Surrogate-model predictions

Crystal; System; Theory; Activation energy for migration [eV]
SiC; Ti on interstitial sites in charge state +4, 4H; ML-predicted r2SCAN; 2.5